Values estimated by a neural network (not calculations)

| crystal | symmetry | theory | elastic modulus [GPa] |
|---|---|---|---|
| SrPb(OH)2Br2 | Cm | ML-r2SCAN+U | 28.3 |